Machine-learning estimates, not calculations

formula & case & method & energy released by the reaction Br_O(+3) + P_Hf(+1) → Br_O–P_Hf(+4) [eV] \\
\hline
ferroelectric orthorhombic HfO2 & Br on O's site next to P on Hf's site & estimated HSE06 & 0.78 \\